These calculated values have been blurred a little, so none is exact.

The table lists the approximate r²SCAN with HSE06 band edges hole barrier for the LaNi3–4H-SiC(000-1) interface (remark: this method failed its lab check) as 1.67 eV.
We consider Sc on AlN(000-1) (remark: this method failed its lab check), for which the approximate r²SCAN with HSE06 band edges hole barrier is 4.75 eV.
Our approximate r²SCAN with HSE06 band edges estimate of the hole barrier for the Hf3Rh5–InGaP2(110) interface (remark: this method failed its lab check) is about 0.46 eV.
The approximate r²SCAN+rVV10 with HSE06 band edges data give the hole barrier for ML ZrS2 on an IrO2(110) electrode (remark: this method failed a lab check: a barrier's change between two contacts, against spectra) as 1.38 eV.
For the hole barrier of P-6m2 WC(11-20) on R-3 NiTiO3(0001) (remark: this method failed a lab check: a barrier's change between two metals on one substrate), approximate r²SCAN+rVV10 with HSE06 band edges yields 3.62 eV.
Here the hole barrier for the Ni–CdZnTe2(001) interface (remark: this method failed a lab check: a barrier's change between two contacts on one III–V crystal; this method failed a lab check: a barrier's change between two nitrides or other such compounds on Si or Ge) is given by approximate r²SCAN with HSE06 band edges as 0.68 eV.
Based on approximate r²SCAN with HSE06 band edges, the hole barrier for Bi3Fe on amorphous HfO2 (remark: a learned potential made the glass; doubtful) is estimated at 3.80 eV.
Estimated hole barrier for crystalline MoSc on amorphous Al2O3 (remark: a learned potential made the glass; doubtful) (approximate r²SCAN with HSE06 band edges): 4.8 eV.
Using approximate r²SCAN with HSE06 band edges, we find that the hole barrier for the Sr–Ge(100) interface is about 0.23 eV.
Approximate r²SCAN with HSE06 band edges hole barrier for the Yb3Ge5–Ge(110) interface: about -0.24 eV.
According to approximate r²SCAN+rVV10 with HSE06 band edges, the hole barrier for monoclinic As2Te3(100) covered by tetragonal YSi2(001) (remark: this method failed a lab check: a barrier's change between two metals on one substrate) equals 0.19 eV.
